## crystalline Nb₃Mo/a-Al₂O₃ interface, with 7 O/nm² at the interface
ML-r2SCAN meta-GGA results
remark: a learned potential made the glass
rigid work of separation: 2.00 J/m^2

## LaPd/a-HfSiO₄ interface
ML-r2SCAN meta-GGA results
remark: a learned potential made the glass
rigid work of separation: 2.13 J/m^2

## Co₃Ni/a-ZrO₂ interface
ML-r2SCAN meta-GGA results
remark: a learned potential made the glass
rigid work of separation: 1.94 J/m^2

## crystalline Zr3Sc on amorphous ZrO2
ML-r2SCAN meta-GGA results
remark: a learned potential made the glass
rigid work of separation: 4.58 J/m^2

## Ru₃Lu/a-HfO₂ interface
ML-r2SCAN meta-GGA results
remark: a learned potential made the glass
rigid work of separation: 3.29 J/m^2

## tin antimonide/a-HfO₂ interface
ML-r2SCAN meta-GGA results
remark: a learned potential made the glass
rigid work of separation: 0.36 J/m^2

## largely disordered Al₃Lu/a-ZrO₂ interface, with 4.5 O/nm² at the interface
ML-r2SCAN meta-GGA results
remark: a learned potential made the glass
rigid work of separation: 3.61 J/m^2

## crystalline strontium/a-Al₂O₃ interface, with 2 O/nm² at the interface
ML-r2SCAN meta-GGA results
remark: a learned potential made the glass
rigid work of separation: 2.68 J/m^2

## crystalline HfTaC₂/a-HfO₂ interface
ML-r2SCAN meta-GGA results
remark: a learned potential made the glass
rigid work of separation: 2.04 J/m^2

## triiron silicide/a-Al₂O₃ interface
ML-r2SCAN meta-GGA results
remark: a learned potential made the glass
rigid work of separation: 1.40 J/m^2

## Ni₃Fe/a-Al₂O₃ interface
ML-r2SCAN meta-GGA results
remark: a learned potential made the glass
rigid work of separation: 1.61 J/m^2

## W₃N/a-ZrO₂ interface
ML-r2SCAN meta-GGA results
remark: a learned potential made the glass
rigid work of separation: 2.70 J/m^2

## Hf₃Ag/a-ZrO₂ interface
ML-r2SCAN meta-GGA results
remark: a learned potential made the glass
rigid work of separation: 3.79 J/m^2

## Pb3Al on amorphous HfO2
ML-r2SCAN meta-GGA results
remark: a learned potential made the glass
rigid work of separation: 0.76 J/m^2

## TcTi/a-Al₂O₃ interface, with 2 O/nm² at the interface
ML-r2SCAN meta-GGA results
remark: a learned potential made the glass
rigid work of separation: 2.89 J/m^2

## crystalline TaAlN₂/a-SiO₂ interface
ML-r2SCAN meta-GGA results
remark: a learned potential made the glass
rigid work of separation: 1.59 J/m^2

## MoOs/a-ZrO₂ interface
ML-r2SCAN meta-GGA results
remark: a learned potential made the glass
rigid work of separation: 2.97 J/m^2

## largely disordered SrTi/a-HfSiO₄ interface
ML-r2SCAN meta-GGA results
remark: a learned potential made the glass
rigid work of separation: 3.13 J/m^2

## crystalline Hf3WN4 on amorphous ZrO2 with 2 O/nm² between them
ML-r2SCAN meta-GGA results
remark: a learned potential made the glass
rigid work of separation: 4.96 J/m^2

## largely disordered Zr₃Ir/a-HfSiO₄ interface, with 2 O/nm² at the interface
ML-r2SCAN meta-GGA results
remark: a learned potential made the glass
rigid work of separation: 2.93 J/m^2

## CdNi/a-HfSiO₄ interface, with 4.5 O/nm² at the interface
ML-r2SCAN meta-GGA results
remark: a learned potential made the glass
rigid work of separation: 1.69 J/m^2

## SiPt/a-HfSiO₄ interface
ML-r2SCAN meta-GGA results
remark: a learned potential made the glass
rigid work of separation: 1.04 J/m^2

## TlTa/a-SiO₂ interface
ML-r2SCAN meta-GGA results
remark: a learned potential made the glass
rigid work of separation: 0.17 J/m^2

## crystalline Nb₃TaC₄/a-HfO₂ interface, with 4.5 O/nm² at the interface
ML-r2SCAN meta-GGA results
remark: a learned potential made the glass
rigid work of separation: 2.98 J/m^2

## largely disordered CrZr/a-HfO₂ interface
ML-r2SCAN meta-GGA results
remark: a learned potential made the glass
rigid work of separation: 3.95 J/m^2

## crystalline Ta₃W/a-ZrO₂ interface, with 2 O/nm² at the interface
ML-r2SCAN meta-GGA results
remark: a learned potential made the glass
rigid work of separation: 3.73 J/m^2

## crystalline Pd₃Al/a-HfSiO₄ interface, with 7 O/nm² at the interface
ML-r2SCAN meta-GGA results
remark: a learned potential made the glass
rigid work of separation: 2.37 J/m^2

## Ti₃Ta/a-ZrO₂ interface
ML-r2SCAN meta-GGA results
remark: a learned potential made the glass
rigid work of separation: 4.53 J/m^2

## crystalline iridium/a-HfSiO₄ interface
ML-r2SCAN meta-GGA results
remark: a learned potential made the glass
rigid work of separation: 0.74 J/m^2

## Tc₃Ta/a-Al₂O₃ interface
ML-r2SCAN meta-GGA results
remark: a learned potential made the glass
rigid work of separation: 2.38 J/m^2

## W3Mg on amorphous ZrO2
ML-r2SCAN meta-GGA results
remark: a learned potential made the glass
rigid work of separation: 2.52 J/m^2

## NiMo on amorphous ZrO2
ML-r2SCAN meta-GGA results
remark: a learned potential made the glass
rigid work of separation: 2.48 J/m^2